These calculated values have been blurred a little, so none is exact.

The transition level ε(2-/0) measured from the VBM for H_i–Ca_Y in cubic Y2O3, according to approximate PBE0, is about 4.2 eV.
For a system consisting of GeS on MgPSe3 (remark: this method failed a lab check: barrier for holes), the approximate r2SCAN+rVV10 with HSE06 band edges VBO (bottom layer − the top layer) is about -1.29 eV.
Checked the approximate r2SCAN+rVV10 with HSE06 band edges n-type SBH for the LiF(110)/W(110) interface and got about 4.8 eV.
When a film of AuSn(10-10) on PtGe2(010) is treated with approximate r2SCAN+rVV10, the work of separation W_sep is about 1.9 J/m^2.
For a system consisting of Ge on Ga's site next to interstitial F in wurtzite GaN (P63mc) (remark: F_i can rearrange into a lower defect), the approximate HSE06 hybrid DFT E_b for neutral defects (isolated defects minus complex) is about 2.48 eV.
We report the approximate r2SCAN meta-GGA diffusivity activation energy E_A for Zr migration by the vacancy mechanism in Ta (Im-3m, bcc, on Ta's site, paired with a vacancy of Ta) as 3.34 eV.
What does approximate HSE06 hybrid DFT give for the E_b for neutral defects (isolated defects minus complex) of V_Si–V_Si in 4H-SiC (remark: v_Si–v_Si(0) can rearrange into a lower defect; v_Si can rearrange into a lower defect)? 0.73 eV.
For reference, the approximate r2SCAN meta-GGA E_b for (Ga_Al-V_O)^× from Ga_Al^× + V_O^× (isolated defects minus complex) for V_O–Ga_Al in theta-Al2O3 is about 1.49 eV.
The entry for the InAsP (P fraction 0.375)/InAlAs (In fraction 0.875) heterojunction (substrate: AlP0.3125Sb0.6875(110)) records the approximate HSE06+SOC VBO (first layer − the second layer) as -0.13 eV.
